Estimated by a model fitted to DFT

- monoclinic HfO2, complex of substitutional F on the O sublattice and interstitial Cu: ML-HSE06 binding energy associated with F_O(+1) + Cu_i(+1) → F_O–Cu_i(+2) -0.09 eV
- 4H-SiC, interstitial Ni beside Sb on the Si site: ML-HSE06 energy released by the reaction Sb_Si(+1) + Ni_i(0) → Sb_Si–Ni_i(+1) 0.09 eV
- α-Al2O3, P on O's site next to Sn on Al's site: ML-HSE06 (remark: shallow levels aren't counted) transition level for +2/+1 relative to the VBM 2.2 eV